# Values estimated by a neural network (not first-principles results)

compound, symmetry, system, functional, remark, result
amorphous Si₀.₉Al₀.₁O₁.₆₇N₀.₁₉ on GaN, -, -, ML-r2SCAN with hybrid band edges, a learned potential made the glass; this method failed a lab check, conduction band offset (Si₀.₉Al₀.₁O₁.₆₇N₀.₁₉ relative to GaN) 3.83 eV
Cd₃SeF₄, P2₁3, -, ML-r2SCAN, without LO-TO splitting, highest optical phonon frequency at Γ 358 cm^-1
LiNbO3-type MgSnO₃, -, substitutional cobalt impurity at the magnesium site, ML-r2SCAN with HSE06 band edges, further charges may be stable, trap level E_t − E_v (+/0) 2.16 eV
Fd-3m Ti2C(100) on Fm-3m KBr(100), -, -, ML-r2SCAN+rVV10 with HSE06 band edges, this method failed a lab check, electron Schottky barrier 1.00 eV
Er₃Zn₄Si₄, P3̄m1, -, ML-r2SCAN, 4f levels left out, predicted band gap 0.00 eV
Sr₅GeAtS₃N(112̄0) surface, P3m1, from the bulk band edges, ML-HSE06, -, ionisation energy 3.19 eV
Hf₃Mo₂N₃(001) surface, I4/mmm, -, ML-r2SCAN, -, γ_surf 1.60 J/m^2
Sr3PtTi2O9, P-3c1, Na on Sr's site, "an ML model of the study of a defect (r2SCAN, against HSE06's band edges, with one trapped carrier's self-interaction removed)", further charges may be stable, "energy of formation of the defect with the Fermi energy at the gap centre, in the growth limit that favours it 0.35 eV"
ScPtGe, P6̄2m, "pair of Ge_Pt and Pt_Ge antisite defects, charge: 0", ML-r2SCAN, -, antisite pair formation energy (nearby sites) 1.56 eV
cubic Na₃PS₄(110) surface, -, from the bulk band edges, ML-r2SCAN+rVV10, -, ionisation energy 4.50 eV
WB₂S₄, R3̄m, -, ML-HSE06, -, clamped-ion dielectric permittivity ε(∞) 8.3
RaGa2Sb2O7, R32, (01-18) surface, ML-r2SCAN, -, ionisation energy 5.64 eV
Ni2B on AlGaSb2(001), -, -, ML-r2SCAN with HSE06 band edges, this method failed a lab check, electron Schottky barrier 0.51 eV
P₂O₅, P4₁2₁2, phosphorus monovacancy, ML-HSE06, further charges may be stable, trap level E_t − E_v (0/−) 2.55 eV
Nb₃V₆I₁₀Cl₅O₆(0001) surface, P31m, from the bulk band edges, ML-r2SCAN, -, ionisation energy 5.12 eV
HgBeO₂, I4̄2d, mercury self-interstitial, ML-r2SCAN with HSE06 band edges, further charges may be stable, trap level E_t − E_v (+/0) 1.82 eV